# Neural-network predictions for materials that may not exist (not first-principles results)

According to ML-r2SCAN+rVV10, the ε-GaSe(0001)/Na2NiO2(010) [Immm] interface (remark: this method failed a lab check) has a work of separation of 0.35 J/m².
According to ML-r2SCAN+rVV10, the MgCl2(0001)/InPS4(100) interface (remark: this method failed a lab check) has a work of separation of 0.12 J/m².